Estimates, from a fitted model

For each compound: ML-estimated optical refractive index; ML-estimated modulus of rigidity [GPa]; ML-estimated static dielectric constant; ML-estimated energy gap [eV]
As1 Be4 Li1 O7 = 1.65, 71, 7.0, 6.40
Ba4V2Se6O21 = 1.86, 20.4, 11.7, 2.89
Ga2 Ge1 Se3 = 2.88, 20.1, 10.9, 1.78
rubidium niobium sulfide Rb$_{2}$Nb$_{2}$S$_{6}$ (Immm) = 2.73, 14.7, 23.3, 1.23
Nd1 S3 Se2 Tl1 Zn3 = 2.69, 26.0, 17.4, 1.99
Al4 O12 Si3 = 1.63, 89, 6.2, 8.79
lanthanum chromium oxide La$_{6}$CrO$_{12}$ = 2.11, 48.7, 21.1, 2.34
Ag1 Cl1 O10 Zr3 = 1.93, 36.1, 15.7, 3.84
barium gallium tantalum oxide Ba$_{4}$GaTaO$_{8}$ = 2.01, 48.9, 20.0, 4.11
CsBaF3 = 1.46, 16.1, 9.4, 9.84
H6 N1 O5 P1 Zn1 (Pmn2$_{1}$) = 1.55, 16.9, 5.8, 5.83
bismuth lanthanum oxide Bi$_{2}$La$_{4}$O$_{9}$ = 2.17, 34.3, 24.3, 3.09
SrRhF5 (P21) = 1.59, 24.0, 6.1, 2.98
Rb2Li2Ti2MnO8 = 1.91, 34.1, 10.7, 2.39